| crystal | space group | case | method | remark | result |
|---|---|---|---|---|---|
| Cs₄BaP₂ | R3̄m, rhombohedral | - | ML-r2SCAN+rVV10 | - | atomisation energy per atom 2.3 eV/atom |
| Mn4CoTaO8 | Cmmm | - | ML-r2SCAN+U | - | high-frequency polarizability α_∞ 22 Å³ per formula unit |
| Al₃V₆CoAg₂Pd₆ | Cmm2, orthorhombic | - | ML-r2SCAN | - | optical reflectivity R at 450 nm 57 % |
| LiBS2 | I-42d | - | ML-r2SCAN+rVV10 | - | atomisation energy per atom 4.4 eV/atom |
| Y₃Ni₃Ge₉TeC | I4̄m2, tetragonal | - | ML-r2SCAN | - | vibrational Helmholtz energy A_vib at 50 K 33 meV atom⁻¹ |
| Sn₂Ge₂Sb₅ | P3m1, trigonal | V_Ge⁰, Ge-rich growth conditions | ML-r2SCAN+rVV10 | - | change in total magnetic moment 0.0 μB |
| H₃N₂O₃ | P2₁/c, monoclinic | - | ML-r2SCAN+rVV10 shifted to the HSE06 gap | - | direct contribution to the absorption coefficient at 589 nm 0 per μm |
| silver hexafluorophosphate | R3̄, rhombohedral | - | ML-r2SCAN shifted to the HSE06 gap | - | index of refraction n for 589 nm light 1.4 |
| Eu₃SbN | Aea2, orthorhombic | - | ML-r2SCAN+rVV10 | - | vibrational Helmholtz energy A_vib at 298 K -47 meV atom⁻¹ |
| Sr₂CuBi₂ | C2/m, monoclinic | - | ML-r2SCAN+rVV10 | - | D(E_F) 0.10 per eV per atom |
| Ni₂ScSbO₆ | R32, rhombohedral | - | ML-r2SCAN+U | - | energy of the lowest non-ferromagnetic order relative to the ferromagnetic state -10 meV per magnetic atom |
| Au5Ge | Cmmm | - | ML-r2SCAN | - | interband part of Im ε(ω) at a photon energy of 1 eV 48 |
| CaY3Al2 | Pmma | - | ML-r2SCAN | - | single-crystal elastic constant C44 36 GPa |
| film of monoclinic Cu₂GeS₃(010) on rhombohedral LaAlO₃(011̄2) | - | - | ML-r2SCAN+rVV10 | - | interface dipole potential step ΔV 2.8 eV |
| AgTe2Se | I4/mmm | - | ML-r2SCAN+rVV10 | - | magnetic moment per atom 0.00 μB per atom |
| Se₂PdZn₆ | P3̄m1, trigonal | - | ML-r2SCAN | - | interband part of Im ε(ω) at a photon energy of 5 eV 7.3 |
| Ba₃P₂Se₈ | P2₁/c, monoclinic | N_Se, in the growth limit that most favours this defect | ML-r2SCAN+rVV10 with HSE06 band edges | further charges may be stable | defect formation energy at the valence band maximum (q = +2) 2.6 eV |
| CeCu₆O₈Br | F4̄3m, cubic | - | ML-r2SCAN | - | elastic modulus (E) 135 GPa |
| MnFe6Pt4O19 | P21/m | - | ML-r2SCAN+U | - | VB1–VB2 splitting in the spin channel of the VBM 0.03 eV |
| La2RhAl5 | Cmcm | - | ML-r2SCAN | - | Fermi-level density of states 0.40 per eV per atom |
| YC₆N₉ | Cmcm, orthorhombic | - | ML-r2SCAN | - | index of refraction 1.7 |
| C2H18F6Gd8O2Si | P-1 | - | ML-r2SCAN+rVV10 shifted to the HSE06 gap | - | threshold energy for direct absorption of 1 per micrometer 3.0 eV |
| Y₃Mg₃Cu₂Ag | P6̄2m, hexagonal | - | ML-r2SCAN | - | T_lum (film thickness 10 nm) 30 % |
| LiRbPtF₆ | P3̄1c, trigonal | - | ML-HSE06 | - | predicted band gap in the presence of spin-orbit coupling 4.9 eV |